Every entry in this file is a machine-learned estimate of what the listed functional would return, not a calculated or measured result. Some random noise has been added.

Note that the ML-HSE06 neutral-pair binding energy (positive when the pair is more stable than its separate neutral parts) for an interstitial Al atom and an interstitial Mn atom on neighbouring sites in SiGe, ordered as zinc blende (the real alloy is random) is 1.4 eV.
At the ML-r2SCAN level, the segregation energy (negative when the best interface site is more stable than a site inside the semiconductor) for one Au atom in an interstitial position at an interface site in the Gd5Si3 (relaxed from COD 1533596)/Si(111) stack (remark: an idealized interface) is -3.74 eV.
At the ML-HSE06 level, the binding energy (cost of moving the two defects far apart, all species neutral) for As substituting for O and one Sr atom in place of a host Y atom side by side in bixbyite Y2O3 is 1.4 eV.
For the Si-on-S substitution and the Au_i defect in adjacent positions in the bulk 2H-WS2 lattice, the ML-HSE06 binding energy (drop in energy from two distant neutral defects to one neutral pair) is 1.87 eV.
The ML-r2SCAN+rVV10 work of adhesion (energy per area to part the interface into relaxed surfaces, leaving the impurity where the energy is lower) for Os(0001) on Pd2Si(11-21) (Fe2P structure) with 5.6 Ti atoms per square nanometre trapped beneath the film (remark: this method has passed no lab check, and failed one on pairs that react) is 4.1 J/m².
Applied to one Ag atom in an interstitial position at the interface of Cr (bcc) on Ge(111) (remark: an idealized interface), ML-r2SCAN gives the interface segregation energy (referenced to the dopant inside the semiconductor, negative if the best interface site attracts it) as -0.8 eV.
The segregation energy per atom (most stable interface position minus a position inside the semiconductor) that ML-r2SCAN assigns to the Zn interstitial sitting between the MoSi2 film and the Ge(111) surface (remark: an idealized interface) is -2.1 eV.
We consider the In(101)/Nb-ended Nb2AlC(0001) (211 MAX structure) interface after the addition of B at 3/4 monolayer coverage (remark: not checked against measurements), for which the ML-r2SCAN relaxed adhesion energy (work per area to split the interface, minimized over which surface keeps the impurity) is about 2.05 J/m2.
Note that the ML-r2SCAN relaxed adhesion energy (work per area to split the interface, minimized over which surface keeps the impurity) for Rh(001) on B-ended aluminium diboride-type NbB2(0001) with a sheet density of 6.0e14 H atoms per cm² between them (remark: not checked against measurements) is about 3.40 J/m².
Going by ML-r2SCAN+rVV10, the relaxed separation work (lower of the values for leaving the impurity on the film or on the substrate) for HfGeO4(112) (scheelite structure) coated with Pb(111), with an amount of Mn equivalent to 0.62 ML at the boundary (remark: this method failed a lab check: a work of adhesion's change between two substrates) should be 1.41 J/m2.
